compound	space group	theory	result
AgZn2WO6	#1	ML-r²SCAN	r2SCAN electronic dielectric constant 7.1
Sr4Th2TlAsO12	Cmc21	ML-r²SCAN	r2SCAN electronic dielectric constant 4.0
Sr5CaTe6	P-1	ML-r²SCAN and r²SCAN+rVV10	ε∞ 5.5
Ca2CrRe2O12	#32	ML-r²SCAN	r2SCAN electronic dielectric constant 2.9
FrOH·H2O	#38	ML-r²SCANh	ε∞ 2.4
Ra4ZrTiPd2O12	#2	ML-HSE06	ε∞ 5.6
BaYbSi4BiN8	#8	ML-HSE06	ε∞ 5.1
K5TiWO2F11	Cm	ML-HSE06	ε∞ 2.1